Crystal & Space group & Case & Functional & Remark & Result \\
\hline
(11$\bar{2}$)-oriented triclinic Al$_{16}$Hf$_{7}$PO$_{39}$N surface & P1 & from the bulk band edges & ML-hybrid DFT (HSE06) & - & ionization energy 8.2 eV \\
orthorhombic BaSnMo$_{2}$Se$_{2}$S$_{4}$ & Pmn2$_{1}$ & - & ML-HSEsol & without LO-TO splitting & highest zone-center phonon frequency 426 cm-1 \\
orthorhombic TlBi$_{16}$Mg$_{7}$O$_{48}$ & Fmmm & - & ML-DFT (r2SCAN) & - & formation energy -1.3 eV/atom \\
amorphous Mg$_{0.61}$Al$_{0.39}$O$_{x}$N$_{y}$ (N/(N+O) = 0.39) & - & - & ML-DFT (r2SCAN) & a learned potential made the glass & predicted gap with tail states 2.4 eV \\